Output of a DFT surrogate for materials that may not exist (not first-principles results)

Q: What does ML-r2SCAN give for Hf4Zn3GaPt4 (Cm)?
A: The plasma frequency is 3.15 eV.

Q: What does ML-r2SCAN, from the Fermi surface give for dimolybdenum nitride (Pn-3m, #224)?
A: The mean plasma frequency is 5.15 eV.

Q: What does ML-r2SCAN give for Ru2Pd12Ga4La9 (C2/m, #12)?
A: The plasma frequency is 2.25 eV.

Task: estimate the ML-r2SCAN+U result for Mn3La2SrO9 (P-3c1, #165).
Answer: plasma frequency 2.74 eV

Q: What does ML-r2SCAN give for In4La9C (I4/m, #87)?
A: The plasma frequency is 1.57 eV.

Q: What does ML-r2SCAN give for AgNiCa3 (R-3m, #166)?
A: The plasma frequency is 3.34 eV.

Task: estimate the ML-r2SCAN result for Sn9YCu2 (P4/mmm, #123).
Answer: plasma frequency 5.49 eV

Q: What does ML-r2SCAN give for Au3MgSr2Ge4 (P-4m2, #115)?
A: The plasma frequency is 4.50 eV.

Q: What does ML-r2SCAN give for Mn4Zn3CaSr2 (P-4m2, #115)?
A: The plasma frequency is 2.41 eV.

Q: What does ML-r2SCAN give for AgTa4Ti (P-3m1, #164)?
A: The plasma frequency is 4.33 eV.

Q: What does ML-r2SCAN+rVV10 give for AuRh2Y8 (C2/m, #12)?
A: The plasma frequency is 2.02 eV.

Task: estimate the ML-r2SCAN result for ordered Sr1.5Ca0.5AgAu (Amm2, #38).
Answer: plasma frequency 3.89 eV

Task: estimate the ML-r2SCAN result for RuTi2Si2 (P4/mbm, #127).
Answer: plasma frequency 2.43 eV

Task: estimate the ML-r2SCAN result for Ga2IrLa (Cmcm, #63).
Answer: plasma frequency 4.16 eV

Q: What does ML-r2SCAN give for Zn4Ti2S3C3 (C2/c, #15)?
A: The plasma frequency is 1.92 eV.

Q: What does ML-r2SCAN give for ZnHfErSi2 (Cmcm, #63)?
A: The plasma frequency is 3.62 eV.

Q: What does ML-r2SCAN give for Zn2Pt4Ni3 (C2/m, #12)?
A: The plasma frequency is 4.45 eV.

Q: What does ML-r2SCAN give for Rh6In3Nb3HfEu3 (C2, #5)?
A: The plasma frequency is 1.71 eV.

Q: What does ML-r2SCAN give for Y5MgZn4Co2Cu2 (P2221)?
A: The plasma frequency is 2.35 eV.

Q: What does ML-r2SCAN give for Rb3NdAgGe2Pt2 (Pm)?
A: The plasma frequency is 2.41 eV.

Q: What does ML-r2SCAN+rVV10, from the Fermi surface give for Nb6Zn3FeAu3 (C2)?
A: The mean plasma frequency is 2.80 eV.

Q: What does ML-r2SCAN give for Zr4TaNbSn2C4 (P4/nmm)?
A: The plasma frequency is 3.96 eV.

Task: estimate the ML-r2SCAN result for InCu2Y3 (P4/mmm, #123).
Answer: plasma frequency 4.00 eV

Task: estimate the ML-r2SCAN result for FeZn (P3m1).
Answer: plasma frequency 6.05 eV

Task: estimate the ML-r2SCAN result for Sn4Rh5Mg4 (P-1, #2).
Answer: plasma frequency 3.38 eV

Task: estimate the ML-r2SCAN result for Hf2P (Pmn2_1, #31).
Answer: plasma frequency 2.68 eV

Q: What does ML-r2SCAN give for Rh3Pd7Sc5Zr5 (Pmn2_1, #31)?
A: The plasma frequency is 2.52 eV.

Q: What does ML-r2SCAN give for La2SrCoIn (P4/mmm)?
A: The plasma frequency is 3.15 eV.

Q: What does ML-r2SCAN give for BiPd2La5 (I4/mcm, #140)?
A: The plasma frequency is 1.97 eV.

Task: estimate the ML-r2SCAN result for Co2Al9MgHfNa4 (Pnma, #62).
Answer: plasma frequency 2.78 eV

Q: What does ML-r2SCAN give for Ni4MgSc5 (P4/mmm, #123)?
A: The plasma frequency is 4.93 eV.

Q: What does ML-r2SCAN give for Sn2Y2Sr2S (I4/mmm, #139)?
A: The plasma frequency is 1.45 eV.